Throughout this document, values are a machine-learned model's estimates of what the named functional would produce, not calculations or measurements. Some random noise has been added.

For a system consisting of one oxygen atom in an interstitial position bound to a vacancy whose nearest neighbours include two N in Ge, the ML-predicted HSE06 hybrid DFT interstitial trapping energy (energy before capture minus energy after, neutral charge states throughout) is about 2.3 eV.
For the capture energy (drop in energy on adding one neutral interstitial to the neutral cluster) of a single titanium interstitial added to a vacancy decorated with four Sn on adjacent substitutional sites in diamond-cubic Ge (Fd-3m), ML-predicted HSE06 hybrid DFT yields 2.0 eV.
Note that the ML-predicted HSE06 hybrid DFT Eb (positive means attraction) for neutral defects for a Li_Si-In_Si pair in Si (silicon) is 1.7 eV.
[ML-predicted HSE06 hybrid DFT] The E$_{bind}$ for neutral defects (isolated defects minus complex) for the N-Br pair (N$_\text{Si}$–Br$_\text{Si}$) in Si-I is 3.0 eV.
Within the ML-predicted HSE06 hybrid DFT approximation, the association energy (neutral defects, isolated defects minus complex) for a Cd_Si-As_Si pair in Si takes the value about 1.9 eV.
For the Ge_Si–Ta_i pair in diamond cubic elemental silicon (Fd-3m, no. 227), the binding energy of the complex (neutral defects, positive if bound) expected from ML-predicted HSE06 hybrid DFT is about 0.13 eV.
If you need the pairing energy (> 0 is attractive) for neutral pair from neutral constituents for the Br_Ge-Ba_Si associate in zinc-blende SiGe (F-43m, an ordered alloy), ML-predicted HSE06 hybrid DFT gives about 3.8 eV.
If ML-predicted HSE06 hybrid DFT is used for the Re(Ge)-Co(i) associate in germanium, the resulting binding energy Eb for neutral defects (positive means attraction) is 1.5 eV.
ML-predicted HSE06 hybrid DFT puts the binding energy (positive if they attract) (between neutral defects) for a pair made of an interstitial nitrogen atom and a substitutional bismuth atom in Ge at 0.8 eV.
What does ML-predicted HSE06 hybrid DFT give for the full dissociation energy (cost of separating the cluster into a vacancy and individual dopants, all neutral) of a complex of one vacancy and two Be and two B on adjoining lattice sites in diamond-cubic germanium? 1.40 eV.
ML-predicted HSE06 hybrid DFT | the Pt_Si-Li_Si complex in zinc-blende SiGe (an ordered alloy) | binding energy Eb (neutral defects, positive = bound) | 0.5 eV
For the pairing energy (neutral pair from neutral constituents, energy cost of separating the pair) of the Mo-Ru pair (Mo_i–Ru_i) in Si-I, ML-predicted HSE06 hybrid DFT yields 1.02 eV.
The trap binding energy (last interstitial only, all species neutral, positive if trapped) that ML-predicted HSE06 hybrid DFT assigns to the complex formed when an interstitial tungsten atom joins a monovacancy with four C substituted in its first shell in diamond-cubic germanium is 4.8 eV.
Using ML-predicted HSE06 hybrid DFT, we find that the binding energy (positive if they attract) (between neutral defects) for the Sr_Si–Be_Ge center in zinc-blende SiGe (F4̄3m, chemically ordered alloy) is about 1.7 eV.
For a complex of O incorporated on the Ge sublattice and S incorporated on the Si sublattice (OGe–SSi) in zinc-blende GeSi (#216, an ordered alloy), we find the ML-predicted HSE06 hybrid DFT binding energy Eb (neutral pair from neutral constituents, positive means attraction) to be 2.43 eV.
